These calculated values have been blurred a little, so none is exact

According to approximate DFT-HSE06, the C_N–P_N center in alpha-gallium nitride has an association energy (positive = bound) for C_N^0 + P_N^0 -> (C_N–P_N)^0 of 0.15 eV.

According to approximate DFT-HSE06, the Al_Zr–Y_Zr center in HZO (Pc, No. 7) (ordered alloy) has an association energy (positive = bound) for Al_Zr^- + Y_Zr^- -> (Al_Zr–Y_Zr)^2- of 0.14 eV.

At the approximate DFT-HSE06 level, the Al_C–H_i center in carbon (Fd-3m, No. 227) shows an association energy (positive = bound) for Fermi energy at mid-gap of 1.38 eV.

According to approximate DFT-HSE06, B on Si's site next to Sn on Si's site in alpha-quartz SiO2 (P3221) has an association energy (positive = bound) for B_Si^0 + Sn_Si^0 -> (B_Si–Sn_Si)^0 of 0.07 eV.

According to approximate DFT-HSE06, the Be_Al–Si_Al center in wurtzite aluminum nitride has an association energy (positive = bound) for Be_Al^0 + Si_Al^+ -> (Be_Al–Si_Al)^+ of 0.33 eV.

According to approximate DFT-HSE06, the Mg_Hf–Sn_Hf center in monoclinic hafnium oxide (remark: the host may rearrange around Mg_Hf–Sn_Hf(+1); a lower state of Mg_Hf–Sn_Hf(+1) may be missing; the host may rearrange around Mg_Hf(+1)) has an association energy (positive = bound) for Mg_Hf^+ + Sn_Hf^0 -> (Mg_Hf–Sn_Hf)^+ of 0.04 eV.

At the approximate DFT-HSE06 level, the S_Ge–Sn_Ge center in diamond-cubic germanium shows an association energy (positive = bound) for neutral defects of -0.2 eV.

At the approximate DFT-HSE06 level, the Ca_Zr–Hf_Zr center in monoclinic zirconia shows an association energy (positive = bound) for Fermi energy at the conduction band edge of -0.11 eV.

According to approximate DFT-HSE06, the Y_Hf–V_O center in zircon-type hafnium silicate has an association energy (positive = bound) for Y_Hf^- + V_O^0 -> (Y_Hf–V_O)^- of 0.07 eV.

At the approximate DFT-HSE06 level, the C_Si–H_i center in β-silicon nitride shows an association energy (positive = bound) for neutral defects of 2.2 eV.

At the approximate DFT-HSE06 level, Ga on Zn's site next to Mg on Zn's site in wurtzite ZnO (P63mc) shows an association energy (positive = bound) for Ga_Zn^+ + Mg_Zn^0 -> (Ga_Zn–Mg_Zn)^+ of 0.02 eV.

According to approximate DFT-HSE06, the Li_Zn–V_Ga center in IGZO (P2/m, No. 10) (ordered alloy) (remark: Li_Zn–v_Ga(-3) can rearrange into a lower defect; Li_Zn–v_Ga can rearrange into a lower defect; v_Ga(-2) can rearrange into a lower defect; v_Ga can rearrange into a lower defect) has an association energy (positive = bound) for Li_Zn^- + V_Ga^2- -> (Li_Zn–V_Ga)^3- of 0.12 eV.

According to approximate DFT-HSE06, the Ca_La–V_O center in rhombohedral lanthanum aluminate (R-3c, No. 167) has an association energy (positive = bound) for Ca_La^0 + V_O^2+ -> (Ca_La–V_O)^2+ of 0.05 eV.

According to approximate DFT-HSE06, B on Mg's site next to N on O's site in MgO (Fm-3m) (remark: B_Mg–N_O(+4) has rearranged away from the named sites; B_Mg–N_O(+4) may not be converged) has an association energy (positive = bound) for B_Mg^+ + N_O^3+ -> (B_Mg–N_O)^4+ of 3.63 eV.

According to approximate DFT-HSE06, the F_O–Si_Ge center in rutile germanium dioxide (P4_2/mnm, No. 136) has an association energy (positive = bound) for Fermi energy at the conduction band edge of -0.1 eV.

At the approximate DFT-HSE06 level, Be on Ga's site next to Ca on Ga's site in beta-Ga2O3 (C2/m) shows an association energy (positive = bound) for Be_Ga^0 + Ca_Ga^- -> (Be_Ga–Ca_Ga)^- of 0.56 eV.